tetragonal Pt₂Ge (3 1 2) (I4/mcm) by ML-DFT (r2SCAN) → work function φ 5.05 eV
monoclinic Mn₃Bi₃Mo₂O₁₈ (C2) by ML-r2SCAN+U → average electron effective mass 4.0 m0